According to ML-r2SCAN, cubic Ti4Mn5NbFe2 (space group F-43m) has a longitudinal wave speed cL of 5.87 km/s.
At the ML-r2SCAN level, MgRu4H4 (space group P42/n) shows a longitudinal wave speed cL of 6.04 km/s.
At the ML-r2SCAN+rVV10 level, Al3In8Ga16As27 (space group I-4m2) shows a longitudinal wave speed cL of 4.78 km/s.
According to ML-r2SCAN, tetragonal ordered Fe3Sn0.5Ge0.5 (space group P4/mmm) has a longitudinal wave speed cL of 5.08 km/s.
According to ML-r2SCAN, rhombohedral Ca6HoSc(BO3)6 (space group R-3) has a longitudinal wave speed cL of 6.59 km/s.
According to ML-r2SCAN, orthorhombic Ca3Ga (space group Pnma) has a longitudinal wave speed cL of 4.29 km/s.
According to ML-r2SCAN, monoclinic HfV11Cu (space group C2/m) has a longitudinal wave speed cL of 5.50 km/s.
According to ML-r2SCAN, Sr4CuCaW2O12 (space group I4mm) has a longitudinal wave speed cL of 5.67 km/s.
According to ML-r2SCAN+rVV10, orthorhombic NaSr3Li2Cd2Hg (space group Pnma) has a longitudinal wave speed cL of 2.80 km/s.
At the ML-r2SCAN level, La2Pd6InGe (space group R-3m) shows a longitudinal wave speed cL of 3.94 km/s.
According to ML-r2SCAN, orthorhombic SrGeOS2 (space group P212121) has a longitudinal wave speed cL of 4.17 km/s.
According to ML-r2SCAN, orthorhombic Hf2Co3Pt3 (space group Pmmm) has a longitudinal wave speed cL of 4.74 km/s.
At the ML-r2SCAN level, hexagonal Y3NbS6 (space group P6322) shows a longitudinal wave speed cL of 5.54 km/s.
At the ML-r2SCAN level, orthorhombic Ca4AgAu3 (space group Pmm2) shows a longitudinal wave speed cL of 3.25 km/s.
At the ML-r2SCAN level, tetragonal NiAu3Cr2 (space group P4/mmm) shows a longitudinal wave speed cL of 3.81 km/s.
At the ML-r2SCAN level, orthorhombic Y2RuZn2 (space group Immm) shows a longitudinal wave speed cL of 4.28 km/s.
According to ML-r2SCAN+rVV10, tetragonal ordered In0.75Ga0.25Sb (space group I-42m) has a longitudinal wave speed cL of 3.80 km/s.
According to ML-r2SCAN, tetragonal Cu5GaBe2 (space group I4/mmm) has a longitudinal wave speed cL of 5.42 km/s.
At the ML-r2SCAN level, Nb3TaZn2 (space group Cmmm) shows a longitudinal wave speed cL of 4.79 km/s.
At the ML-r2SCAN+rVV10 level, orthorhombic Ag2GeO2S (space group Cmc21) shows a longitudinal wave speed cL of 3.78 km/s.
At the ML-r2SCAN level, tetragonal Mn2Pd9P (space group P4/mmm) shows a longitudinal wave speed cL of 4.76 km/s.
At the ML-r2SCAN level, triclinic ordered BaSnTe2.625S0.375 (space group P1) shows a longitudinal wave speed cL of 2.66 km/s.
At the ML-r2SCAN level, Ca3Al6Co2Ni4 (space group P-6m2) shows a longitudinal wave speed cL of 5.79 km/s.
At the ML-r2SCAN level, tetragonal La2Pt3ZnGe4 (space group P-4m2) shows a longitudinal wave speed cL of 4.18 km/s.